Estimates from a network trained on simulations for real and hypothetical materials:

At the ML-DFT (r2SCAN) level, Rh2Sn3 (P63/mmc) shows a ħω_p (max) of 6.23 eV.
At the ML-r2SCAN+U level, ZrOsO4 (Cmmm) shows an ωLO,max at Γ of 779 cm^-1.
At the ML-DFT (r2SCAN) level, Hf2V3Ge (P63/mmc) shows a R(633 nm) of 55.8 %.
According to ML-DFT (r2SCAN), Ba6Y2Ga4O15 (P2/c) has an elastic stiffness constant C12 of 58 GPa.
At the ML-DFT (r2SCAN) level, Zn2InAsO6 (R3) (temperature: 300 K) shows a lattice thermal conductivity at a grain size of 100 nm of 2.96 W/mK.
According to ML-r2SCAN shifted to the HSE06 gap, KCu2Nb3O10 (P4/mmm) has a refractive index for 589 nm light polarised normal to the c axis of 2.34.
At the ML-DFT (r2SCAN) level, VMg2 (R-3) shows a largest on-site spin moment (sphere-integrated) of 1.79 μ_B.
According to ML-DFT (r2SCAN), PuBiGa5 (P4/mmm) has a dielectric loss factor ε″ at 633 nm wavelength of 30.2.
At the ML-DFT (r2SCAN) level, MnNiRh4Ga2 (P4/mmm) shows an interband contribution to ε2 at 5 eV of 6.58.
According to ML-hybrid DFT (HSE06), Sr9Al12Pb4O31 (Cm) has an estimated smallest direct gap of 4.43 eV.
According to ML-DFT (r2SCAN), TiHfRuMg (R-3m) has a CIELAB lightness L* of 76.6.
According to ML-DFT (r2SCAN), Co8Ga7Ge5 (P1) has an abs(P(EF)) of 2.6 %.
According to ML-r2SCAN+rVV10 and r2SCAN, AgCd2InS4 (I-42m) has a Fröhlich α (holes) of 0.98.
According to ML-DFT (r2SCAN), Hf4MnV4Ag3 (P3c1) has a cohesive energy with SOC of 4.58 eV/atom.
According to ML-r2SCAN+rVV10, (H3O)Hg(HF)F3 (P-3m1) has an energy spacing of the two uppermost valence bands of 0.006 eV.
According to ML-DFT (r2SCAN), KCuZrTe3 (P21) has a hydrostatic pressure coefficient of the energy gap of -50 meV/GPa.